Surrogate-model predictions.

[ML-r²SCAN+rVV10] BaCaSi2H4Se4 (P-1) (remark: without LO-TO splitting): highest phonon wavenumber at q = 0 (without LO–TO splitting) = 1774 cm^-1
[ML-r²SCAN+U] NiSi(PrO3)2 (R-3) (remark: without LO-TO splitting): highest phonon wavenumber at q = 0 (without LO–TO splitting) = 771 cm^-1
[ML-DFT-r2SCAN] RbPHS3 (C2/m) (remark: without LO-TO splitting): highest phonon wavenumber at q = 0 (without LO–TO splitting) = 1474 cm^-1
[ML-r²SCAN+U+rVV10] Cs4MnWI4F6 (Fm-3m) (remark: without LO-TO splitting): highest phonon wavenumber at q = 0 (without LO–TO splitting) = 451 cm^-1
[ML-DFT-r2SCAN] Cs4Zr5O12 (P-3m1) (remark: without LO-TO splitting): highest phonon wavenumber at q = 0 (without LO–TO splitting) = 798 cm^-1
[ML-r²SCAN+U] La10Cu3Ni2Pt5O30 (Pm) (remark: without LO-TO splitting): highest phonon wavenumber at q = 0 (without LO–TO splitting) = 667 cm^-1
[ML-DFT-r2SCAN] Ga3Sn3SbAs2O18 (P4/mmm) (remark: without LO-TO splitting): highest phonon wavenumber at q = 0 (without LO–TO splitting) = 832 cm^-1
[ML-r²SCAN+rVV10] Sr5Si2N6 (C2/c) (remark: without LO-TO splitting): highest phonon wavenumber at q = 0 (without LO–TO splitting) = 865 cm^-1
[ML-r²SCAN+rVV10] Ca6Bi2S9 (P-31m) (remark: without LO-TO splitting): highest phonon wavenumber at q = 0 (without LO–TO splitting) = 311 cm^-1
[ML-r²SCAN+U] SrCo2(RuO4)2 (P3121) (remark: without LO-TO splitting): highest phonon wavenumber at q = 0 (without LO–TO splitting) = 773 cm^-1
[ML-r²SCANh] KRb3Lu4Mg3BeSe12 (Cmcm) (remark: without LO-TO splitting): highest phonon wavenumber at q = 0 (without LO–TO splitting) = 475 cm^-1
[ML-DFT-r2SCAN] HfIn2Au9 (P63/mmc) (remark: without LO-TO splitting): highest phonon wavenumber at q = 0 (without LO–TO splitting) = 164 cm^-1
[ML-r²SCAN+U] LaUO2Cl2 (P4mm) (remark: without LO-TO splitting): highest phonon wavenumber at q = 0 (without LO–TO splitting) = 456 cm^-1
[ML-r²SCAN+rVV10] Ba2YCl7 (P2_1/c) (remark: without LO-TO splitting): highest phonon wavenumber at q = 0 (without LO–TO splitting) = 272 cm^-1
[ML-DFT-r2SCAN] In2Re2O7 (Fd-3m) (remark: without LO-TO splitting): highest phonon wavenumber at q = 0 (without LO–TO splitting) = 824 cm^-1
[ML-DFT-r2SCAN] Nb4Co21Ge4B6 (R3m) (remark: without LO-TO splitting): highest phonon wavenumber at q = 0 (without LO–TO splitting) = 616 cm^-1